Throughout this document, values are a machine-learned model's estimates of what the named functional would produce, not calculations or measurements. Some random noise has been added.

The entry for the centre in zinc-blende AlAs resulting from the capture of the Ni_i defect by a single Al vacancy records the ML-predicted HSE06 pair binding energy (energy of the isolated neutral defects minus that of the neutral pair) as 3.80 eV.
Density functional theory with ML-predicted HSE06 puts the pairwise binding energy for the Hf_i defect and substitutional As on the N site in adjacent positions in the wurtzite GaN lattice (remark: all defects neutral) at 0.3 eV.
The interstitial trapping energy (energy before capture minus energy after, neutral charge states throughout) for Si containing Fe at an interstitial site attached to a vacancy decorated with one P on adjacent substitutional sites, according to ML-predicted HSE06, is 3.6 eV.
Property: incremental binding energy (separate cluster and interstitial minus the combined complex, all neutral); system: an interstitial N atom added to a vacancy with three S on neighbouring lattice sites in germanium; ML-predicted HSE06 value: about 1.3 eV.
The interface segregation energy for an extra S atom between lattice sites in the interfacial region of Al (fcc)/SiGe(110) (remark: an idealized interface), according to ML-predicted r2SCAN, is -1.6 eV.
Modelling the nearest-neighbour configuration of the Ni_i defect and the O_i defect in Cu2O (remark: all defects neutral) with ML-predicted HSE06, one finds that the pairwise binding energy is 1.6 eV.
Within ML-predicted HSE06, the pair binding energy for a pair of adjacent defects in SiGe, ordered as zinc blende (the real alloy is random) comprising a single Cu atom replacing Ge and Mn at an interstitial site (remark: all defects neutral) comes to 2.0 eV.
Using ML-predicted HSE06, we find that the binding energy (separated minus paired, all defects neutral) for SiGe, ordered as zinc blende (the real alloy is random) with the Li-on-Ge substitution sitting right next to a single Au interstitial is 3.19 eV.
This section concerns interstitial Pt adjacent to Cl at an interstitial site in AlN (P63mc), whose neutral binding energy (referenced to the two isolated neutral defects, positive if pairing is favoured) in ML-predicted HSE06 is 4.23 eV.
The entry for a pair of adjacent defects in diamond comprising Be occupying one C site and the P-on-C substitution (remark: all defects neutral) records the ML-predicted HSE06 defect-defect binding energy as about 5.3 eV.
Using ML-predicted r2SCAN, we find that the segregation energy (energy change on moving the dopant from inside the semiconductor to its most stable interface site) for an interface between Cr3Ga and Si(001) containing the F_i defect (remark: an idealized interface) is about -1.9 eV.
The short answer is that the ML-predicted HSE06 binding energy (separated minus paired, all defects neutral) for a single Ba atom replacing Si immediately neighbouring substitutional O on the Ge site in SiGe (F-43m) is 3.9 eV.
For a system consisting of an extra Ni atom between lattice sites at an interface site in the Zr5Ge3 (Mn5Si3 type)/Ge(110) stack (remark: an idealized interface), the ML-predicted r2SCAN interface segregation energy (referenced to the dopant inside the semiconductor, negative if the best interface site attracts it) is about -2.21 eV.
The ML-predicted r2SCAN+rVV10 result for the impurity-modified work of separation of rutile-type RuO2(101) covered first with H at an areal density of 5.5 nm^-2 and then with Pd(001) (remark: this method has passed no lab check, and failed one on pairs that react) is 1.8 J/m2.
